ML-r2SCAN+U gives LaMoO4I in Pc a shear modulus of 25.4 GPa.
ML-r2SCAN predicts that YMn2O5 in Pbam has a shear modulus of 90 GPa.
ML-r2SCAN gives Sr2CeZn11Ag24 in I41/amd a shear modulus of 26.0 GPa.
ML-r2SCAN+rVV10 predicts that Ag5Se8 in F-43m has a shear modulus of 6.0 GPa.